Properties predicted by machine learning for known or invented materials (not simulated directly):

When C10H12O4 (space group P-1) is calculated with an ML model of an optimally tuned hybrid with spin-orbit coupling, the predicted E_gap is 5.95 eV.